These calculated values have been blurred a little, so none is exact

approximate HSE06 run on HfZrO4 [Pc], Sc_Hf-Y_Zr pair, an ordered alloy finished: energy of the 0/-2 transition below the conduction band bottom = 4.27 eV
approximate HSE06 run on wurtzite AlN [P63mc], O on N's site finished: transition level below conduction band (+1/-1) = 0.54 eV